## tetragonal As₂Sc₂V (No. 127)
ML-r²SCAN results
interband imaginary permittivity ε″ at 0.75 eV: 24.9

## LaPd3As (P4/nmm)
ML-r²SCAN results
interband imaginary permittivity ε″ at 0.75 eV: 33.3

## cubic Ag₃CaIn₁₆RhSr₃ (No. 216)
ML-r²SCAN results
interband imaginary permittivity ε″ at 0.75 eV: 76

## monoclinic Ir₃P₂Y (No. 12)
ML-r²SCAN results
interband imaginary permittivity ε″ at 0.75 eV: 21.8